Estimated by a model fitted to DFT

the Sr(111)/orthorhombic perovskite-structured LaScO3(001) interface was studied in estimated r²SCAN+rVV10 (remark: this method failed a lab check: a work of adhesion's change between two substrates), where its ideal work of separation equals 0.8 J m-2.
Within estimated r²SCAN+rVV10, Cmcm Pd3Te2(110) on Pnma Ru2Si(001) is found to have an ideal work of separation of 2.74 J m-2.
Within estimated r²SCAN+rVV10, the hexagonal NbSe2(0001)/AlB2-type ThNi2(10-11) interface is found to have an ideal work of separation of 1.9 J m-2.
Pm-3n V3Sn(110) on I4/mmm Gd2BiO2(101) was studied in estimated r²SCAN+rVV10, where its ideal work of separation equals 3.05 J m-2.
Fm-3m NdSb(100) on P42/mnm MgSb2O6(001) was studied in estimated r²SCAN+rVV10 (remark: this method failed a lab check: work of separation), where its ideal work of separation equals 2.92 J m-2.
Within estimated r²SCAN+rVV10, the TiSi2(001) [Cmcm]/tetragonal FeNi(101) interface is found to have an ideal work of separation of 3.73 J m-2.
Within estimated r²SCAN+rVV10, the Ba(110)/Ga-terminated 211 MAX-structured Ti2GaC(0001) interface (remark: this method has passed no lab check, and failed one on pairs that react) is found to have an ideal work of separation of 1.87 J m-2.
Within estimated r²SCAN+rVV10, the monoclinic Ni3Sn4(001)/hexagonal Li3P(0001) interface (remark: this method failed a lab check: work of separation) is found to have an ideal work of separation of 0.87 J m-2.
Within estimated r²SCAN+rVV10, the hexagonal VB2(10-12)/tetragonal TiAl3(001) interface is found to have an ideal work of separation of 4.07 J m-2.
Within estimated r²SCAN+rVV10, Im-3m K(111) on I4/mcm W2B(101) is found to have an ideal work of separation of 1.23 J m-2.
the orthorhombic Pd2B(010)/perovskite YScO3(001) interface was studied in estimated r²SCAN+rVV10 (remark: this method failed a lab check: work of separation), where its ideal work of separation equals 1.5 J m-2.
P63/mmc Re(0001) on P63/mmc Ti3Al(10-10) was studied in estimated r²SCAN+rVV10, where its ideal work of separation equals 5.38 J m-2.
Within estimated r²SCAN+rVV10, P63/mmc Sr(10-11) on Pm-3n V3Sn(110) is found to have an ideal work of separation of 2.08 J m-2.
the tetragonal FeNi(100)/hexagonal NbSe2(0001) interface was studied in estimated r²SCAN+rVV10, where its ideal work of separation equals 2 J m-2.
Within estimated r²SCAN+rVV10, Cmcm InVO4(011) on P4/nmm BiOBr(001) is found to have an ideal work of separation of 0.31 J m-2.
Within estimated r²SCAN+rVV10, the rhombohedral RbNdSe2(10-14)/monoclinic HfSe3(001) interface is found to have an ideal work of separation of 0.36 J m-2.
Within estimated r²SCAN+rVV10, the hexagonal Ti3Se4(10-10)/cubic MgRh2O4(110) interface (remark: this method failed a lab check: work of separation) is found to have an ideal work of separation of 2.93 J m-2.
Within estimated r²SCAN+rVV10, R-3m CuCrO2(1-102) on F-43m CdS(100) is found to have an ideal work of separation of 0.79 J m-2.
Within estimated r²SCAN+rVV10, the tetragonal CuAu(101)/cubic Co2MnSi(110) interface is found to have an ideal work of separation of 3.02 J m-2.
Within estimated r²SCAN+rVV10, the Rh(001)/orthorhombic perovskite-structured SrSnO3(001) interface (remark: this method failed a lab check: a work of adhesion's change between two substrates) is found to have an ideal work of separation of 2.34 J m-2.
Within estimated r²SCAN+rVV10, the rocksaline MgMoN2(0001)/rhombohedral NaNO3(0001) interface is found to have an ideal work of separation of 1.85 J m-2.
Within estimated r²SCAN+rVV10, the tetragonal Ta2Si(101)/tetragonal K2HgO2(001) interface (remark: this method failed a lab check: work of separation) is found to have an ideal work of separation of 1.61 J m-2.
Within estimated r²SCAN+rVV10, the tetragonal TiAlN2(001) [rock salt (100)]/loellingite FeAs2(101) interface (remark: this method failed a lab check: work of separation) is found to have an ideal work of separation of 2.28 J m-2.
the tetragonal WSi2(110)/InSe(0001) [P-6m2] interface was studied in estimated r²SCAN+rVV10 (remark: this method failed a lab check: work of separation), where its ideal work of separation equals 0.66 J m-2.